Estimates from a network trained on simulations for known or invented materials.

| Compound | Symmetry | Method | Minimum unscreened plasma energy over polarizations [eV] |
|---|---|---|---|
| Nb2In | I4/mmm | ML-r2SCAN meta-GGA | 3.5 |
| AgAlSn | Ima2 | ML-r2SCAN meta-GGA | 5.6 |
| Pt₅In₂Ge | Pbam | ML-r2SCAN meta-GGA | 3.4 |
| Cr₂Rh₆Ir | C2/m | ML-r2SCAN meta-GGA | 4.0 |